| compound | symmetry | method | refractive index at long wavelengths |
|---|---|---|---|
| orthorhombic K₂SnP₂ | Ibam, #72 | ML-r²SCAN+rVV10 shifted to the HSE06 gap | 2.42 |